According to ML-DFT (r2SCAN), a neutral oxygen vacancy (V_O) in Cr1 Mo1 O6 Sr2 (space group R-3m, rhombohedral) (O-rich growth conditions) has a formation energy of 4.79 eV.

According to ML-DFT (r2SCAN), non-crystalline Ti16.9Bi11.3Hf7O64.8 (remark: a learned potential made the glass) has a static dielectric constant of 27.6.

At the ML-DFT (r2SCAN) level, V64SnSi31C32 (space group P-6m2) shows a formation energy of -0.57 eV per atom.

At the ML-r²SCAN+rVV10 level, As4 Cu1 F16 Pt1 (space group I4mm, tetragonal) (remark: without LO-TO splitting) shows a highest zone-center phonon of 728 cm⁻¹.